Estimated by a model fitted to DFT

When P4/mbm Ta3B2(100) on P4/mmm TaRu(110) is calculated with ML-predicted r2SCAN+rVV10, the work of separation is 5.25 J/m2.

When Fe(110) on TaN-ended TaN(0001) (ε-TaN structure) is calculated with ML-predicted r2SCAN+rVV10 (remark: this method has passed no lab check, and failed one on pairs that react), the work of separation is 3.14 J/m2.

When P4/mmm NbIr(110) on P63/mmc WS2(0001) is calculated with ML-predicted r2SCAN+rVV10 (remark: this method failed a lab check: work of separation), the work of separation is 1.6 J/m2.

When tetragonal WSi2(001) deposited on tetragonal Pr2O2Te(101) is calculated with ML-predicted r2SCAN+rVV10 (remark: this method failed a lab check: work of separation), the work of separation is 1.11 J/m2.

We ran ML-predicted r2SCAN+rVV10 on hexagonal TaSi2(10-10) deposited on cubic NaCl(110) (remark: this method failed a lab check: work of separation) and found that its work of separation is 0.85 J/m2.

When tetragonal TiAl(110) deposited on rhombohedral RbLuS2(0001) is calculated with ML-predicted r2SCAN+rVV10 (remark: this method failed a lab check: work of separation), the work of separation is 0.29 J/m2.

We ran ML-predicted r2SCAN+rVV10 on cubic YSe(100) deposited on δ-UO3(110) (remark: this method failed a lab check: work of separation) and found that its work of separation is 2.2 J/m2.

We ran ML-predicted r2SCAN+rVV10 on rhombohedral InF3(0001) deposited on rhombohedral Ga2O3(0001) and found that its work of separation is 1.36 J/m2.

We ran ML-predicted r2SCAN+rVV10 on layered antiperovskite Na4OI2(001) deposited on scheelite CaWO4(001) and found that its work of separation is 0.27 J/m2.

We ran ML-predicted r2SCAN+rVV10 on SrMoO4(001) covered by Os(0001) (remark: this method failed a lab check: a work of adhesion's change between two substrates) and found that its work of separation is 0.95 J/m2.

When Im-3m Cr(100) on P63/mmc AuSn(0001) is calculated with ML-predicted r2SCAN+rVV10, the work of separation is 3.01 J/m2.

We ran ML-predicted r2SCAN+rVV10 on body-centered tetragonal In(110) deposited on trigonal CaCd2P2(10-11) (remark: this method failed a lab check: work of separation) and found that its work of separation is 0.76 J/m2.

When orthorhombic V3B4(001) deposited on orthorhombic AuSn4(010) is calculated with ML-predicted r2SCAN+rVV10, the work of separation is 3.14 J/m2.

When Sn-terminated SrSnO3(010) covered by Pt3Sn(111) is calculated with ML-predicted r2SCAN+rVV10 (remark: this method failed a lab check: a work of adhesion's change between two substrates), the work of separation is 1.71 J/m2.

When orthorhombic ScSi(111) deposited on hexagonal Tc(10-11) is calculated with ML-predicted r2SCAN+rVV10, the work of separation is 4.57 J/m2.

We ran ML-predicted r2SCAN+rVV10 on Pnma Co2Si(100) on P4/mbm RbAlF4(111) (remark: this method failed a lab check: work of separation) and found that its work of separation is 0.83 J/m2.

We ran ML-predicted r2SCAN+rVV10 on rhombohedral LaCuO3(11-20) deposited on cubic Ir(110) and found that its work of separation is 3.09 J/m2.

When fcc Ag(110) deposited on rhombohedral InSe(0001) is calculated with ML-predicted r2SCAN+rVV10 (remark: this method failed a lab check: work of separation), the work of separation is 0.62 J/m2.

When cubic CdF2(111) deposited on β-K2SO4(100) is calculated with ML-predicted r2SCAN+rVV10, the work of separation is 0.39 J/m2.

We ran ML-predicted r2SCAN+rVV10 on tetragonal Ta2Si(101) deposited on bcc Cr(110) and found that its work of separation is 4.08 J/m2.

We ran ML-predicted r2SCAN+rVV10 on rhombohedral InF3(10-14) deposited on perovskite YCrO3(100) and found that its work of separation is 2.53 J/m2.

When ZrSi2-type HfGe2(010) deposited on tetragonal TaO2(100) is calculated with ML-predicted r2SCAN+rVV10, the work of separation is 1.63 J/m2.

When hexagonal YGa2(0001) deposited on tetragonal FePt(101) is calculated with ML-predicted r2SCAN+rVV10, the work of separation is 3.29 J/m2.

When tetragonal TiAl3(112) deposited on hexagonal WS2(0001) is calculated with ML-predicted r2SCAN+rVV10 (remark: this method failed a lab check: work of separation), the work of separation is 0.63 J/m2.

We ran ML-predicted r2SCAN+rVV10 on Fd-3m NdMg2(111) on Fm-3m Rh(111) and found that its work of separation is 3.86 J/m2.

We ran ML-predicted r2SCAN+rVV10 on tetragonal CuAl2(211) deposited on cubic LaMg(111) and found that its work of separation is 2.25 J/m2.

When cubic ScPd3(110) deposited on anti-ThCr2Si2-type Gd2BiO2(101) is calculated with ML-predicted r2SCAN+rVV10, the work of separation is 1.88 J/m2.

When orthorhombic FeAl3Si2(001) deposited on tetragonal CuAu(101) is calculated with ML-predicted r2SCAN+rVV10, the work of separation is 2.86 J/m2.

When cubic ZrB12(110) deposited on hexagonal SrPd5(10-10) is calculated with ML-predicted r2SCAN+rVV10, the work of separation is 3.67 J/m2.

We ran ML-predicted r2SCAN+rVV10 on cubic Sc3InN(110) deposited on cubic TaN(100) and found that its work of separation is 1.97 J/m2.

We ran ML-predicted r2SCAN+rVV10 on orthorhombic AuSn4(001) deposited on body-centered tetragonal In(110) and found that its work of separation is 1 J/m2.

We ran ML-predicted r2SCAN+rVV10 on hexagonal SrPd5(0001) deposited on rhombohedral Y2C(0001) and found that its work of separation is 3.86 J/m2.